Predictions of a model fitted to DFT for possibly hypothetical materials (not simulated directly)

According to ML-r2SCAN+U, the zinc rhodium oxide ZnRh2O4 (P3m1) has an effective mass of electrons of 0.8 m_e.

According to ML-r2SCAN+rVV10, Ba10N5IF4 (R-3m) has an effective mass of electrons of 0.7 m_e.

According to ML-r2SCAN+rVV10, NaSi4As5 (P2_1/m) has an effective mass of electrons of 0.4 m_e.

According to ML-r2SCAN, Ti3K5ON5 (P3m1) has an effective mass of electrons of 1.1 m_e.